{"formula": "C11H20PAs", "sg": "P-1", "xc": "ML-r²SCAN+rVV10 shifted to the HSE06 gap", "efficiency of an ideal solar cell 0.5 μm thick by direct absorption [%]": 0}
{"formula": "ClH6N2Rb", "sg": "Ibam", "xc": "ML-r²SCAN+rVV10 shifted to the HSE06 gap", "efficiency of an ideal solar cell 0.5 μm thick by direct absorption [%]": 0}
{"formula": "CsO6P2Tl", "sg": "Fdd2", "xc": "ML-r²SCAN shifted to the HSE06 gap", "efficiency of an ideal solar cell 0.5 μm thick by direct absorption [%]": 0}
{"formula": "NaH23C34N4O16", "sg": "P21/m", "xc": "ML-r²SCAN+rVV10 shifted to the HSE06 gap", "efficiency of an ideal solar cell 0.5 μm thick by direct absorption [%]": 4}